Machine-learning estimates, not calculations

Calculations on LaH2 (111) on top of CuInSe2 (101) with surrogate r²SCAN+rVV10 (remark: this method failed a lab check: work of separation) yield a work of separation of 1.75 J/m².
With surrogate r²SCAN+rVV10, we obtain for YI3 (0001) on top of hexagonal BN (0001) a work of separation of 0.24 J/m².
With surrogate r²SCAN+rVV10, we obtain for Nb4O5 (101) on top of NaScO2 (10-14) (remark: this method failed a lab check: work of separation) a work of separation of 1.16 J/m².
Calculations on Ca3SnO (110) on top of TlI (010) with surrogate r²SCAN+rVV10 yield a work of separation of 0.68 J/m².
Calculations on LiF (100) on top of TaBO4 (110) with surrogate r²SCAN+rVV10 yield a work of separation of 0.58 J/m².
With surrogate r²SCAN+rVV10, we obtain for Fm-3m PrN(100) on P-31m SrSb2O6(10-12) a work of separation of 1.62 J/m².
Calculations on As (0001) on top of Sb (01-15) with surrogate r²SCAN+rVV10 yield a work of separation of 0.3 J/m².
With surrogate r²SCAN+rVV10, we obtain for Pm-3m YMg(100) on P-31m SrSb2O6(10-12) (remark: this method failed a lab check: work of separation) a work of separation of 4.11 J/m².
With surrogate r²SCAN+rVV10, we obtain for Fe4N (100) on top of CaF2 (110) (remark: this method failed a lab check: work of separation) a work of separation of 1.02 J/m².
Calculations on R3m ZrCl2(0001) on Fm-3m NaBr(100) with surrogate r²SCAN+rVV10 yield a work of separation of 0.17 J/m².
Calculations on Fm-3m ScSe(100) on P4/mmm TiAlN2(001) [rock salt (100)] with surrogate r²SCAN+rVV10 yield a work of separation of 0.96 J/m².
With surrogate r²SCAN+rVV10, we obtain for the NiGe (011)–Mg (0001) interface (remark: this method has passed no lab check, and failed one on pairs that react) a work of separation of 1.92 J/m².
With surrogate r²SCAN+rVV10, we obtain for SrZnF4 (112) on top of Cs2TeBr6 (111) a work of separation of 0.33 J/m².
With surrogate r²SCAN+rVV10, we obtain for Pt6Si5 (001) on top of CuAu (110) a work of separation of 2.86 J/m².
Calculations on CuS2 (110) on top of GaAs (110) with surrogate r²SCAN+rVV10 (remark: this method failed a lab check: work of separation) yield a work of separation of 0.87 J/m².
With surrogate r²SCAN+rVV10, we obtain for TiAl (110) on top of Cu2CdSnS4 (001) (remark: this method failed a lab check: work of separation) a work of separation of 2 J/m².
With surrogate r²SCAN+rVV10, we obtain for I4/mmm ZrAl3(001) on I4/mmm TiAl3(001) a work of separation of 4.3 J/m².
Calculations on P63/mmc Er(0001) on P63/mmc V2GaC(0001) with surrogate r²SCAN+rVV10 yield a work of separation of 3.63 J/m².
Calculations on TaSi2 (10-10) on top of NiAl (110) with surrogate r²SCAN+rVV10 yield a work of separation of 2.9 J/m².
With surrogate r²SCAN+rVV10, we obtain for cubic CdSe (110) on top of NaAlF4 (010) a work of separation of 0.21 J/m².
With surrogate r²SCAN+rVV10, we obtain for Sc2O3 (100) on top of Ca4Bi2O (001) a work of separation of 0.92 J/m².
Calculations on Hf(0001) on Ta2O5(111) (B-type pentoxide structure) with surrogate r²SCAN+rVV10 (remark: this method failed a lab check: a work of adhesion's change between two substrates) yield a work of separation of 2.77 J/m².
With surrogate r²SCAN+rVV10, we obtain for ScAuSn (100) on top of BaH2 (001) a work of separation of 1.22 J/m².
Calculations on Al (111) on top of B13C2 (0001) with surrogate r²SCAN+rVV10 yield a work of separation of 2.91 J/m².